Estimated by a model fitted to DFT

estimated HSE06 predicts that the Co_i-H_i pair in polar orthorhombic HfO2 (remark: shallow levels aren't counted) has a position of the +2/0 level above the VBM of 3.76 eV.